ML estimates for materials that may not exist (not simulated directly).

With ML-r2SCAN+rVV10, against HSE06's band edges, we obtain for a bismuth substitutional on tellurium (BiTe) in ordered MgTe0.5Se0.5 (space group R3m, no. 160) a depth of the deepest CTL from the closest band edge of 1.16 eV.